Machine-learning estimates for real and hypothetical materials:

ML-DFT-r2SCAN run on trigonal PtMgAg2 in P-3m1, No. 164 finished: imaginary part of the dielectric constant due to interband transitions at 1.25 eV = 15
ML-DFT-r2SCAN run on Mn3In4Zn in P4/mmm finished: imaginary part of the dielectric constant due to interband transitions at 1.25 eV = 38
ML-DFT-r2SCAN run on Rb3Ga6NiSn6 in P6422 finished: imaginary part of the dielectric constant due to interband transitions at 1.25 eV = 28
ML-DFT-r2SCAN run on tetragonal Hf12Sb6Mo10H3N9 in P4/mmm, No. 123 finished: imaginary part of the dielectric constant due to interband transitions at 1.25 eV = 25
ML-DFT-r2SCAN run on tetragonal Ir4Rh3Ga in I4/mmm, No. 139 finished: imaginary part of the dielectric constant due to interband transitions at 1.25 eV = 67
ML-DFT-r2SCAN run on monoclinic Pd2Ru2Rh in C2/m, No. 12 finished: imaginary part of the dielectric constant due to interband transitions at 1.25 eV = 70
ML-DFT-r2SCAN run on monoclinic CaBaTa2Si4 in Pm, No. 6 finished: imaginary part of the dielectric constant due to interband transitions at 1.25 eV = 19
ML-DFT-r2SCAN run on tetragonal Cr2GaMo4PdC3 in I-42m, No. 121 finished: imaginary part of the dielectric constant due to interband transitions at 1.25 eV = 41